Q: What does ML-r2SCAN meta-GGA give for the (001) surface plane of ordered Sc₂Mg₀.₅Cd₀.₅ (space group P4/mmm, no. 123)?
A: The DFT-r2SCAN adsorption energy of atomic hydrogen is -1.0 eV.

Task: estimate the ML-RPBE result for the (110) surface plane of RhSr (space group Pm3̄m, no. 221).
Answer: RPBE adsorption energy of S -2.6 eV

Q: What does an ML model of the study of adsorption in HSE06 (starting from r2SCAN+rVV10's structures) give for the (112) surface plane of Cr₄SrSiSe₉ (space group Pmmm, no. 47)?
A: The hybrid-DFT (HSE06) adsorption energy for *S is -0.4 eV.

Q: What does an ML model of the study of adsorption in HSE06+D4 (starting from r2SCAN+rVV10's structures) give for the (112̄3) surface plane of Ti₉O₂N₄ (space group P3̄c1, no. 165)?
A: The CO adsorption energy (HSE06+D4) is -3.5 eV.

Q: What does an ML model of the study of adsorption in HSE06+D4 (starting from r2SCAN's structures) give for the (111̄) surface plane of ZnRh₈Cr₂ (space group C2/m, no. 12)?
A: The S* adsorption energy ΔE_ads (hybrid DFT, HSE06+D4) is -2.7 eV.

Task: estimate the ML-RPBE result for the (211̄) surface plane of CoSrBaO₄ (space group P2, no. 3).
Answer: RPBE adsorption energy of H -1.6 eV

Q: What does ML-r2SCAN meta-GGA give for the (010) surface plane of Cd₂Fe₁₃Ge₄ (space group Cmmm, no. 65)?
A: The DFT-r2SCAN adsorption energy of atomic oxygen is 0.4 eV.

Task: estimate the ML-RPBE result for the (201) surface plane of Ir₂Cu₃LiO₆ (space group C2/m, no. 12).
Answer: RPBE adsorption energy of C 2.6 eV

Task: estimate the ML-RPBE result for the (112̄1) surface plane of Ru₆MnMo (space group P6̄m2, no. 187).
Answer: energy of adsorption of CO (GGA-RPBE) -1.9 eV

Q: What does ML-RPBE give for the (100) surface plane of PaY₃N₄ (space group Pm3̄m, no. 221)?
A: The RPBE adsorption energy of N is -0.1 eV.

Task: estimate the ML-RPBE result for the (100) surface of Sr3Mo3Pt4 (space group Amm2).
Answer: energy of adsorption of CO (GGA-RPBE) -1.5 eV

Q: What does an ML model of the study of adsorption in HSE06+D4 (starting from r2SCAN+rVV10's structures) give for the (331) surface plane of AlTc₂Ge (space group Fm3̄m, no. 225)?
A: The HCOO adsorption energy (HSE06+D4) is -2.2 eV.

Task: estimate the ML model of the study of adsorption in HSE06+D4 (starting from r2SCAN's structures) result for the (010) surface plane of In₅BaRh₆ (space group Cmmm, no. 65).
Answer: O* adsorption energy ΔE_ads (hybrid DFT, HSE06+D4) 0.6 eV

Q: What does ML-BEEF-vdW, on RPBE's structures give for the (510) surface plane of W₂₁Ga₄In₂Al₁₃ (space group C2/m, no. 12)?
A: The H adsorption energy (BEEF-vdW) is -0.6 eV.

Task: estimate the ML-RPBE result for the (010) surface plane of MnVB₃ (space group Cmcm, no. 63).
Answer: energy of adsorption of OH (GGA-RPBE) -0.1 eV

Q: What does ML-r2SCAN meta-GGA give for the (100) surface plane of VN (space group Fm3̄m, no. 225)?
A: The DFT-r2SCAN adsorption energy of atomic hydrogen is 0.2 eV.

Task: estimate the ML-r2SCAN meta-GGA result for the (001) surface plane of Ni₁₂S₉Sn₂Ge (space group Pmmm, no. 47).
Answer: r2SCAN E_ad(CO) -0.8 eV

Task: estimate the ML-RPBE result for the (100) surface plane of CuRhNb₆ (space group Pm3̄, no. 200).
Answer: RPBE adsorption energy of H -0.7 eV

Q: What does ML-RPBE give for the (0001) surface plane of Gd2Co7-type Co₇Th₂?
A: The energy of adsorption of OH (GGA-RPBE) is -1.1 eV.

Task: estimate the ML model of the study of adsorption in HSE06 (starting from r2SCAN's structures) result for the (001) surface of PdSb4 (space group P21/c).
Answer: hybrid-DFT (HSE06) adsorption energy for *H 0.2 eV

Task: estimate the ML-RPBE result for the (010) surface plane of Ce₆Si₄S₁₇ (space group P1̄, no. 2).
Answer: RPBE adsorption energy of S -0.2 eV

Task: estimate the ML model of the study of adsorption in HSE06+D4 (starting from r2SCAN's structures) result for the (101) surface plane of InCu (space group C2/m, no. 12).
Answer: S* adsorption energy ΔE_ads (hybrid DFT, HSE06+D4) -1.1 eV

Q: What does an ML model of the study of adsorption in HSE06+D4 (starting from r2SCAN+rVV10's structures) give for the (010) surface plane of PtPd₂Se₆ (space group C2/m, no. 12)?
A: The O* adsorption energy ΔE_ads (hybrid DFT, HSE06+D4) is 1.9 eV.

Task: estimate the ML-RPBE result for the (010) surface plane of ThCu₂Eu₂ (space group Cmmm, no. 65).
Answer: RPBE adsorption energy of H -0.5 eV

Task: estimate the ML-BEEF-vdW, on RPBE's structures result for the (001) surface of LaReN2 (space group I-42d).
Answer: O adsorption energy (BEEF-vdW) -1.5 eV

Task: estimate the ML-RPBE result for the (100) surface of FeRh2Si5 (space group I4/mmm).
Answer: RPBE adsorption energy of O -0.6 eV

Q: What does ML-RPBE give for the (112) surface plane of Ba₅Ge₃ (space group I4/mcm, no. 140)?
A: The RPBE adsorption energy of H is -0.5 eV.

Q: What does an ML model of the study of adsorption in HSE06 (starting from r2SCAN's structures) give for the (010) surface plane of ThSiPO₂N₃ (space group P2₁/c, no. 14)?
A: The hybrid-DFT (HSE06) adsorption energy for *F is 0.0 eV.

Task: estimate the ML-RPBE result for the (210) surface of Zr7Nb6N15 (space group Pm-3m).
Answer: energy of adsorption of CO (GGA-RPBE) -1.3 eV

Task: estimate the ML-RPBE result for the (0001) surface plane of Li₂TeCl₆ (space group R3̄, no. 148).
Answer: RPBE adsorption energy of N 2.8 eV

Task: estimate the ML-RPBE result for the (010) surface plane of Mg₃Zn₂Y₃ (space group Cmcm, no. 63).
Answer: energy of adsorption of OH (GGA-RPBE) -2.0 eV

Task: estimate the ML-RPBE result for the (100) surface plane of C₃GaN (space group Pm3̄m, no. 221).
Answer: RPBE adsorption energy of O 0.9 eV